amorphous Pr0.7Zr0.3O1N0.43 on 4H-SiC | ML-r2SCAN with hybrid band edges (remark: a learned potential made the glass; this method failed a lab check; 4f levels left out) | electron barrier: -0.19 eV
RaY3Fe4O12 in P6/mmm, No. 191 | ML-r2SCAN+U | bulk modulus: 172 GPa
Zr0.54Hf0.46O0.8N0.8 glass | ML-r²SCAN (remark: a learned potential made the glass) | static dielectric constant: 27.8
Ta2RuSi in P4_2/n, No. 86 | ML-HSE | predicted band gap: 0.00 eV
K2ReF8 in Pnma | ML-r²SCAN | formation energy: -2.74 eV/atom
Zn3SeS2 in Cc | ML-r2SCAN+rVV10 | mean lattice thermal conductivity with one isotope of each element at 300 K by the Boltzmann equation in r2SCAN: 19.0 W/(m K)
film of W(110) on WO3(010) (monoclinic tungsten trioxide type) | ML-r2SCAN+rVV10 with HSE06 band edges | electron barrier: -0.15 eV
film of Ti(0001) on TlSbTe2(0001) | ML-r2SCAN+rVV10 with HSE06 band edges (remark: this method failed a lab check) | electron barrier: -0.24 eV